Surrogate-model predictions for possibly hypothetical materials:

AlCo3Sb12 (space group Cm) | ML-DFT (r2SCAN) | formation energy from the elements: -0.05 eV atom⁻¹
W3InRbO8 (space group P3m1) | ML-r²SCAN+U | formation energy from the elements: -2.01 eV atom⁻¹